Surrogate-model predictions for materials that may not exist (not first-principles results).

[ML-r2SCAN] V4SmNaO12 (space group C2/c), at 300 K: isotopically pure lattice thermal conductivity = 1.4 W/(m K)
[ML-r2SCAN] Sc2Ba3F12 (space group P4/mbm), at 300 K: isotopically pure lattice thermal conductivity = 1.5 W/(m K)
[ML-r2SCAN] CdBeSb6Te11 (space group R3m), at 300 K: isotopically pure lattice thermal conductivity = 0.8 W/(m K)
[ML-r2SCAN] TmMn3VCo3O12 (space group P2/m), temperature: 300: mean lattice thermal conductivity with one isotope of each element at 300 K by the Boltzmann equation in r2SCAN = 5 W/(m K)
[ML-r2SCAN] Al2TlFeP7 (space group P3m1), at 300 K: isotopically pure lattice thermal conductivity = 6 W/(m K)
[ML-r2SCAN] MgSiAsP (space group P21/c): mean lattice thermal conductivity with one isotope of each element at 300 K by the Boltzmann equation in r2SCAN = 12 W/(m K)
[ML-r2SCAN+rVV10] Cd3BeSe4 (space group P-43m), at 300 K: isotopically pure lattice thermal conductivity = 5 W/(m K)
[ML-r2SCAN+rVV10] magnesium indium telluride (MgIn2Te4) (space group I-42m), at 300 K: isotopically pure lattice thermal conductivity = 4 W/(m K)
[ML-r2SCAN] PbMg2S4 (space group I-42m), temperature: 300: mean lattice thermal conductivity with one isotope of each element at 300 K by the Boltzmann equation in r2SCAN = 5 W/(m K)
[ML-r2SCAN+U] Sc4Cr2O9 (space group P-3c1), at 300 K: isotopically pure lattice thermal conductivity = 14 W/(m K)
[ML-r2SCAN] BeLi2GeS4 (space group Pna21), temperature: 300: mean lattice thermal conductivity with one isotope of each element at 300 K by the Boltzmann equation in r2SCAN = 10 W/(m K)
[ML-r2SCAN] Al2SiO5 (space group Cc), at 300 K: isotopically pure lattice thermal conductivity = 23 W/(m K)
[ML-r2SCAN] LuZnAsS (space group P3m1), temperature: 300: mean lattice thermal conductivity with one isotope of each element at 300 K by the Boltzmann equation in r2SCAN = 5 W/(m K)
[ML-r2SCAN+rVV10] Ni3In4Mg3Se12 (space group I-42d), temperature: 300: mean lattice thermal conductivity with one isotope of each element at 300 K by the Boltzmann equation in r2SCAN = 3 W/(m K)
[ML-r2SCAN+rVV10] InNa5Cl8 (space group Cmmm): mean lattice thermal conductivity with one isotope of each element at 300 K by the Boltzmann equation in r2SCAN = 1.1 W/(m K)
[ML-r2SCAN] TaCaLaSrO6 (space group P-1), at 300 K: isotopically pure lattice thermal conductivity = 1.9 W/(m K)
[ML-r2SCAN] CdSiTe9Se6SI2 (space group Cc), at 300 K: isotopically pure lattice thermal conductivity = 0.32 W/(m K)
[ML-r2SCAN] potassium zinc pyrophosphate (K2ZnP2O7) (space group C2/c), at 300 K: isotopically pure lattice thermal conductivity = 1.2 W/(m K)
[ML-r2SCAN] ZnCa3B6SeO12 (space group P-421m): mean lattice thermal conductivity with one isotope of each element at 300 K by the Boltzmann equation in r2SCAN = 5 W/(m K)
[ML-r2SCAN+U] åkermanite-type CoBa2Ge2O7, at 300 K: isotopically pure lattice thermal conductivity = 2.1 W/(m K)
[ML-r2SCAN+rVV10] YIn4CuSe8 (space group P-42m), at 300 K: isotopically pure lattice thermal conductivity = 1.8 W/(m K)
[ML-r2SCAN] Zn4CdO5 (space group Pna21), at 300 K: isotopically pure lattice thermal conductivity = 12 W/(m K)
[ML-r2SCAN+rVV10] AlGa2AsTe3 (space group Pc), at 300 K: isotopically pure lattice thermal conductivity = 7 W/(m K)
[ML-r2SCAN+rVV10] diphosphorus trisulfide (P2S3) (space group Pnn2), at 300 K: isotopically pure lattice thermal conductivity = 4 W/(m K)